# Properties predicted by machine learning for materials that may not exist

Formula, Space group, Case, Method, Result
VCr3, Pm-3m, (110) surface, ML-r²SCAN, directionally averaged tensile surface stress 0.18 N/m
Ru3Ga, P4/mmm, -, ML-r²SCAN, maximum plasma frequency 6.39 eV
ZnNiTeF6, P-31c, -, ML-r²SCAN+U, speed of sound (longitudinal) 4.56 km s⁻¹
In4Si5Bi, P4/mmm, -, ML-r²SCAN, maximum plasma frequency 7.40 eV
NaSr3RuO6, I4/mmm, -, ML-r²SCAN, density of states effective mass of holes 8.0 m0
BaHf4Ge3O15, P21/c, -, ML-r²SCAN, density of states effective mass of holes 9.5 m0
HgC10In2H8Br2, Cmmm, -, ML-r²SCAN + spin-orbit coupling, spin-orbit-induced spin splitting in the valence band 0.00 meV
Sr3Ir2Fe3, Cmcm, -, ML-r²SCAN, "mean ε2 over 800–2500 nm (interband only, no Drude term) 25.0"